orthorhombic YGa4BiRuO11 (#62) by ML-r²SCAN+rVV10 -> magnetization M 0.00 μB per atom